Crystal & Space group & Case & Functional & Work function φ [eV] \\
\hline
Ca3Sc6PdRh2 & P4/mmm & (103) surface & ML-r2SCAN+rVV10 & 3.12 \\
Mg$_4$Zn$_4$Sn & Pm$\bar{3}$m & (100) facet & ML-r2SCAN & 3.95 \\